RuCu5 (C2/m); ML-r2SCAN; formation energy per atom 0.12 eV/atom
I4/mmm TiAl3(101) on P21/m HfSe3(001); ML-r²SCAN+rVV10 with HSE06 band edges (remark: this method failed a lab check); n-SBH 0.03 eV